Output of a DFT surrogate:

Formula & Symmetry & System & Theory & Remark & Result \\
\hline
(103) GaHF4 surface & Imma, no. 74 & from the bulk band edges & ML-HSE06 & - & ionization potential (IP) 12.06 eV \\
CdInSbP & P1, no. 1 & - & ML-HSE06 with spin-orbit coupling where it matters, averaged at 300 K, over all directions & - & average effective mass of holes with the HSE06 hybrid functional 0.39 m_0 \\
Mg7Al3 & C2/m, no. 12 & - & ML-r²SCAN & - & plasma energy ħω_p 7.12 eV \\
SrAgBF7 & P1, no. 1 & - & ML-PBEsol+U & - & ε_inf 2.67 \\
Sr3Si8P14 & P21/c & Sr and Si on each other's sites, charge: 0 & ML-r²SCAN & - & site-exchange energy for two neighboring atoms 3.41 eV \\
a-Si27.8Mg13.1O39.6N19.5 & - & - & an ML model of a learned potential & - & volumetric mass density 2.70 g/cm^3 \\
C16H14O6 & Pba2 & (111) surface, from the bulk band edges & ML-r²SCAN & - & ionization potential (IP) 5.91 eV \\
(10-14) BaHfAs2 surface & R-3m, no. 166 & - & ML-r²SCAN & - & electron work function 3.46 eV \\
(010) Cs3RbPtTe surface & Pmn21, no. 31 & from the bulk band edges & ML-HSE06 & - & ionization potential (IP) 2.98 eV \\
La2MoSbO8 & Cmmm, no. 65 & - & ML-r²SCAN+U & - & hole effective mass 6.0 m_0 \\
Mg2HgCdS4 & I-42m, no. 121 & F substituting for S (F_S), at the defect's most favorable μ limit & ML-r²SCAN with HSE06 band edges & further charges may be stable & formation energy with the Fermi level at midgap 1.17 eV \\
K2ZnMo2O8 & P-3m1, no. 164 & - & ML-HSE06 & - & ε_inf 2.90 \\
Sr3GeO & Pm-3m, no. 221 & - & ML-HSE06 & - & ε_inf 12.9 \\
a-Hf20.6Sr19O60.3 & - & - & ML-r²SCAN+rVV10 & a learned potential made the glass & per-atom formation energy -3.53 eV atom⁻¹ \\
YAs on ZnO(10-10) & - & - & ML-r²SCAN with HSE06 band edges & this method failed a lab check & Schottky barrier height for electrons -0.10 eV \\
a-Al-S-Se-Zr (30 at.% S, 29 at.% Se and 7 at.% Zr, balance Al) & - & - & ML-r²SCAN with HSE06's shift & a learned potential made the glass; this method failed a lab check & predicted Tauc band gap 2.41 eV \\